| Crystal | Functional | Remark | Formation energy per atom [eV/atom] |
|---|---|---|---|
| a-Sn₂₀.₇In₇Zn₅.₂La₄.₁O₆₃.₁ | ML-r2SCAN+rVV10 | a learned potential made the glass | -1.95 |